- orthorhombic lanthanum cobalt germanide La3Co4Ge4 (No. 71): ML-vdW-DF3-opt2 estimated Eg 0.00 eV
- tetragonal Rh-Cu compound RhCu (No. 123): ML-r2SCAN estimated Eg 0.00 eV
- orthorhombic La-Cu-Hg compound La6CuHg2 (No. 38): ML-r2SCAN estimated Eg 0.00 eV
- triclinic vanadium lead oxide V2Pb4O11 (No. 1): ML-r2SCAN+U estimated Eg 1.19 eV
- ErY2CuO6 (P1): ML-r2SCAN (remark: 4f levels left out) estimated Eg 0.91 eV
- rhombohedral Sr-Au-Zn-Sn compound SrAu4Zn2Sn (No. 166): ML-r2SCAN estimated Eg 0.00 eV
- Al4Si8B3 (P-1): ML-r2SCAN estimated Eg 0.00 eV
- cubic potassium chromium iodide K3CrI6 (No. 198): ML-r2SCAN+rVV10 estimated Eg 1.59 eV
- triclinic beryllium titanium vanadium oxide BeTi16V7O40 (No. 1): ML-r2SCAN+U estimated Eg 0.63 eV
- BaSrAgGe3 (Fmmm): ML-r2SCAN estimated Eg 0.00 eV
- tetragonal yttrium titanium antimonide YTiSb (No. 129): ML-r2SCAN estimated Eg 0.00 eV
- monoclinic Ge3Mn6O22Si2 (No. 5): ML-r2SCAN estimated Eg 1.48 eV